Surrogate-model predictions

4H-SiC [P63mc], silver substituting for carbon paired with a tin atom occupying a carbon site; estimated HSE06 (remark: shallow levels aren't counted); location of ε(-1/-2) above the valence band edge 2.54 eV
baddeleyite (ZrO2), I on O's site next to interstitial Cr; ML-estimated HSE06; binding energy for all-neutral constituents 0.72 eV
Hf0.5Zr0.5O2 in hafnia's polar orthorhombic form, with Hf and Zr in alternate (001) planes, Ti_Zr substitution paired with Zn on the Hf site; estimated HSE06 (remark: shallow levels aren't counted); +1/0 level relative to the VBM 0.64 eV
Y3Al5O12 [Ia-3d], interstitial Ta atom with charge +3, garnet; ML-r2SCAN; hopping barrier for long-range diffusion 1.5 eV
HfSiO4 [I41/amd], C occupying one Hf site and La on the Hf sublattice side by side; ML-predicted HSE06; binding energy (positive if they attract) (C_Hf(-2) + La_Hf(-1) → C_Hf–La_Hf(-3)) 0.02 eV
zinc-blende GaP, Cu_Ga substitution paired with the Ga vacancy; surrogate HSE06; binding energy (positive if they attract) (between neutral defects) 0.9 eV
InP [F-43m], C_P–V_P pair carrying total charge +2, zinc-blende; surrogate r2SCAN; migration enthalpy 2.22 eV
YF3 [Pnma], migration of interstitial iron, orthorhombic, charge +2; surrogate r2SCAN; migration enthalpy 1.61 eV
bixbyite In2O3 [Ia-3], complex of P at an In site and interstitial Ni; ML-predicted HSE06; binding energy of the pair in charge state +2 0.91 eV
bixbyite Y2O3, interstitial Be beside a vacant Y site; surrogate HSE06 (remark: shallow levels aren't counted); ε(-1/-3) referenced to the valence band edge 5.61 eV
wurtzite BeO, Te on O's site next to interstitial Ni; ML-predicted HSE06 (remark: shallow levels aren't counted); 0/-2 thermodynamic level (from VBM) 8.19 eV
zinc-blende CdTe [F-43m], Zr_Cd substitutional defect adjacent to interstitial C; ML-HSE06; defect-pair binding energy for Zr_Cd(+2) + C_i(0) → Zr_Cd–C_i(+2) 0.42 eV